Calculated results with some random noise added

crystal & symmetry & case & method & remark & result \\
\hline
β-Ga2O3 & C2/m & C_O substitutional defect and an extra H atom between lattice sites side by side & approximate HSE06 & - & thermodynamic +3/+1 level above the valence band 2.19 eV \\
HfZrO4 & Pc & nearest-neighbour pair of interstitial H and the Zr monovacancy, an ordered alloy & approximate HSE06 & v_Zr can rearrange into a lower defect & binding energy associated with v_Zr(-2) + H_i(+1) → v_Zr–H_i(-1) 1.35 eV \\
wurtzite GaN & - & C_N-Ca_Ga complex & approximate HSE06 & - & binding energy (positive if they attract) (C_N(-1) + Ca_Ga(-1) → C_N–Ca_Ga(-2)) -1.61 eV \\
zircon, ZrSiO4 & - & Al_Si substitution & approximate HSE06 & - & +1/0 transition level relative to the CBM (downward) 6.33 eV \\
wurtzite AlN & - & Y-on-Al substitution next to substitutional Y on the Al site & approximate HSE06 & - & pair binding energy for a Fermi level at the conduction band's bottom -0.07 eV \\
zinc-blende AlAs & - & vacancy of As next to interstitial H & approximate HSE06 & - & charge-conserving binding energy for v_As(+1) + H_i(+1) → v_As–H_i(+2) 1.35 eV \\
ZnS & - & In_Zn + V_Zn complex carrying total charge -1, zinc-blende & approximate r2SCAN & - & migration barrier (in all three dimensions) 1.37 eV \\
wurtzite BeO & - & diffusing Hf interstitials in the +2 charge state & approximate HSE06 & - & diffusion barrier (within the (0 0 1) plane) 2.04 eV \\
monoclinic ZrO2 & P21/c & Al_Zr substitutional defect and substitutional Al on the Zr site side by side & approximate HSE06 & the host may rearrange around Al_Zr–Al_Zr(+1); a lower state of Al_Zr–Al_Zr(+1) may be missing; the host may rearrange around Al_Zr(+1) & complex binding energy with E_F at the host's own trapped hole's level 1.93 eV \\
rutile SnO2 & - & F on O's site next to a vacancy of O & approximate HSE06 & - & binding energy (Fermi level at mid-gap) -0.56 eV \\
α-Al2O3 & R-3c & vacancy left by a missing O atom adjacent to C substituting for O & approximate HSE06 & C_O–v_O(+4) may not be converged & +4/+2 level below the conduction band minimum 5.75 eV \\
cuprite Cu2O & - & nearest-neighbour pair of one Mg atom in place of a host Cu atom and N substituting for O & approximate HSE06 & Mg_Cu–N_O(0) has rearranged away from the named sites & binding energy (positive if they attract) (between neutral defects) 1.82 eV \\